Estimated by a model fitted to DFT

According to ML-r2SCAN+rVV10, Fm-3m VN(100) on I-4 Ti3Ge(110) has a work of separation W_sep of 2.7 J/m^2. At the ML-r2SCAN+rVV10 level, a cubic PtSn2(111)/cubic SrF2(111) stack (remark: this method failed a lab check: work of separation) shows a work of separation W_sep of 0.27 J/m^2. At the ML-r2SCAN+rVV10 level, a cubic TiN(100)/orthorhombic Ba3P4(100) stack (remark: this method failed a lab check: work of separation) shows a work of separation W_sep of 0.73 J/m^2. According to ML-r2SCAN+rVV10, a hexagonal NbN(10-10)/cubic Yb(111) stack has a work of separation W_sep of 2.51 J/m^2. At the ML-r2SCAN+rVV10 level, V(110) deposited on FeB-structured TiSi(210) (remark: this method has passed no lab check, and failed one on pairs that react) shows a work of separation W_sep of 4.13 J/m^2. According to ML-r2SCAN+rVV10, a monoclinic MoTe2(001)/orthorhombic Nb2B3(111) stack has a work of separation W_sep of 1.05 J/m^2. At the ML-r2SCAN+rVV10 level, a hexagonal K3Bi(0001)/cubic PbF2(111) stack shows a work of separation W_sep of 0.37 J/m^2. At the ML-r2SCAN+rVV10 level, a monoclinic TaSe3(001)/orthorhombic VB(010) stack shows a work of separation W_sep of 2.53 J/m^2. At the ML-r2SCAN+rVV10 level, Ta(110) deposited on MnP-structured NiGe(111) (remark: this method has passed no lab check, and failed one on pairs that react) shows a work of separation W_sep of 4.01 J/m^2. At the ML-r2SCAN+rVV10 level, an orthorhombic CuSe2(010)/monoclinic Ni3Sn4(001) stack shows a work of separation W_sep of 1.2 J/m^2. According to ML-r2SCAN+rVV10, Pm-3m BaNbO3(100) on P6/mmm NbAu2(10-10) has a work of separation W_sep of 3.26 J/m^2. At the ML-r2SCAN+rVV10 level, a β-Ta2N(0001)/monoclinic ZnSiO3(100) stack (remark: this method failed a lab check: work of separation) shows a work of separation W_sep of 2.72 J/m^2. At the ML-r2SCAN+rVV10 level, I4/mcm V5Si3(110) on Fm-3m PtSn2(110) shows a work of separation W_sep of 2.66 J/m^2. At the ML-r2SCAN+rVV10 level, P6/mmm NbB2(10-11) on Cmcm ScSi(010) shows a work of separation W_sep of 2.21 J/m^2. At the ML-r2SCAN+rVV10 level, Tl(0001) deposited on Nb-terminated aluminium diboride-structured NbB2(0001) (remark: this method has passed no lab check, and failed one on pairs that react) shows a work of separation W_sep of 2.39 J/m^2. At the ML-r2SCAN+rVV10 level, P63mc CdSe(10-10) on I4/mmm Ba2ZnN2(101) shows a work of separation W_sep of 1.15 J/m^2. At the ML-r2SCAN+rVV10 level, I4/mmm In(110) on Fm-3m NdN(100) (remark: this method failed a lab check: work of separation) shows a work of separation W_sep of 0.82 J/m^2. According to ML-r2SCAN+rVV10, Cd(0001) deposited on zircon-structured HfSiO4(100) (remark: this method failed a lab check: a work of adhesion's change between two substrates) has a work of separation W_sep of 0.49 J/m^2. At the ML-r2SCAN+rVV10 level, a L12 ThRh3(110)/hexagonal Zr5Si3(10-10) stack shows a work of separation W_sep of 5.41 J/m^2. At the ML-r2SCAN+rVV10 level, a face-centered cubic Pb(100)/rhombohedral Ge4As2Te7(0001) stack (remark: this method failed a lab check: work of separation) shows a work of separation W_sep of 0.48 J/m^2. At the ML-r2SCAN+rVV10 level, Fm-3m CaS(100) on Fm-3m MgS(100) shows a work of separation W_sep of 0.37 J/m^2. According to ML-r2SCAN+rVV10, a hexagonal MnAs(10-10)/orthorhombic FeB(110) stack has a work of separation W_sep of 2.14 J/m^2. According to ML-r2SCAN+rVV10, a cubic ScPt(110)/rhombohedral KDyS2(10-14) stack (remark: this method failed a lab check: work of separation) has a work of separation W_sep of 1.03 J/m^2. At the ML-r2SCAN+rVV10 level, Pm-3m ScPt3(111) on P63/mmc Zr(10-11) shows a work of separation W_sep of 4.37 J/m^2. According to ML-r2SCAN+rVV10, Fm-3m BaSe(100) on P63mc CdBr2(0001) has a work of separation W_sep of 0.26 J/m^2. According to ML-r2SCAN+rVV10, an orthorhombic CoGe2(110)/hexagonal WN(10-10) stack has a work of separation W_sep of 1.77 J/m^2. According to ML-r2SCAN+rVV10, a D019 Ti3Al(0001)/hexagonal YCu5(10-10) stack has a work of separation W_sep of 3.34 J/m^2. At the ML-r2SCAN+rVV10 level, P6/mmm VB2(10-12) on I41/amd Mo2N(001) shows a work of separation W_sep of 4.86 J/m^2. According to ML-r2SCAN+rVV10, an orthorhombic BaCeO3(010)/hexagonal PrBr3(11-20) stack has a work of separation W_sep of 0.36 J/m^2. At the ML-r2SCAN+rVV10 level, a tetragonal Zr5Te4(110)/cubic ZrB12(100) stack shows a work of separation W_sep of 1.86 J/m^2. According to ML-r2SCAN+rVV10, an orthorhombic MoO3(100)/cubic LaP(100) stack has a work of separation W_sep of 0.88 J/m^2. According to ML-r2SCAN+rVV10, a hexagonal TaSi2(0001)/cubic YPd3(100) stack has a work of separation W_sep of 4.12 J/m^2.